Machine-learning estimates for materials that may not exist (not simulated directly).

Q: What does ML-DFT-r2SCAN give for Ni2Ti2As3Si in Pn-3m?
A: The modulus of rigidity (G) is 60 GPa.

Q: What does ML-DFT-r2SCAN give for Sr14Si19 in R-3c?
A: The predicted E_gap is 0.00 eV.